{"formula": "amorphous iron-cobalt-phosphorus (58 at.% Fe, 22 at.% Co and 20 at.% P)", "xc": "ML-DFT (r2SCAN)", "remark": "a learned potential made the glass", "mean coordination": 12}
{"formula": "Y2FeF8", "sg": "C2/m", "xc": "ML-r²SCAN+U and HSE06", "birefringence": 0.03}
{"formula": "Pt4CuSb3", "sg": "C2/m", "xc": "ML-DFT (r2SCAN)", "resistivity times mean free path along best axis [×10⁻¹⁶ Ω m²]": 11}
{"formula": "KGeO(OH)3", "sg": "R-3", "xc": "ML-r²SCAN+rVV10", "net moment [μB/atom]": 0.00}
{"formula": "InVO2", "sg": "C2/m", "xc": "ML-DFT (r2SCAN)", "volume [Å³/atom]": 13}
{"formula": "AgScSiO6", "sg": "P-31c", "case": "evaluated at temperature T = 300 K", "xc": "ML-r²SCAN+U", "lattice thermal conductivity in 100 nm grains [W/(m K)]": 7}
{"formula": "Ag2GeTe3", "sg": "Cmc21", "case": "evaluated at temperature T = 300 K", "xc": "ML-r²SCAN+rVV10", "heat capacity weighted anharmonic linewidth percent of frequency": 6.9}
{"formula": "Ba7CaCdSb6", "sg": "Cmc21", "xc": "ML-r²SCAN+rVV10 and r²SCAN", "largest longitudinal e [C/m²]": 0.3}
{"formula": "Zn2MnRuN4", "sg": "C2/m", "xc": "ML-DFT (r2SCAN)", "lead of parallel spins over the best other order [meV per magnetic atom]": -27}
{"formula": "Ba6V2Zn3P6O26", "sg": "P21/c", "case": "evaluated at temperature T = 300 K", "xc": "ML-DFT (r2SCAN)", "frequency below which heat is carried (50%) [cm-1]": 37}
{"formula": "TiAu4Pb", "sg": "F-43m", "xc": "ML-DFT (r2SCAN)", "volume [Å³/atom]": 19}
{"formula": "Mn5In5Ga6Sb4O30", "sg": "P213", "xc": "ML-r²SCAN+U", "hydrostatic bulk modulus [GPa]": 152}
{"formula": "LaZnIn5", "sg": "P4/mmm", "xc": "ML-DFT (r2SCAN)", "absorption of a small sphere in water (700 to 1350 nm) [μm²/μm³]": 2.8}
{"formula": "La2Y4Ti2P5", "sg": "P-3m1", "xc": "ML-DFT (r2SCAN)", "reflectance (dip in reflectance) [%]": 31}
{"formula": "La8CoGa2", "sg": "R-3m", "xc": "ML-DFT (r2SCAN)", "spin polarisation at Fermi level [%]": 4}
{"formula": "TlRhO3", "sg": "R3m", "xc": "ML-DFT (r2SCAN)", "volume [Å³/atom]": 12}